crystal & functional & remark & zero-frequency dielectric constant \\
\hline
boron barium oxide glass (B0.87Ba0.13O1.435) & ML-r2SCAN meta-GGA & a learned potential made the glass & 5.7 \\